Output of a DFT surrogate for possibly hypothetical materials

With ML-r2SCAN+rVV10, we obtain for In3Ge3As7Se6 (space group R3m) a mean lattice thermal conductivity with one isotope of each element at 300 K by the Boltzmann equation in r2SCAN of 2.6 W/(m K).
With ML-r²SCAN, we obtain for BaLa2TeO7 (space group P21/c) (at 300 K) an isotopically pure lattice thermal conductivity of 2.3 W/(m K).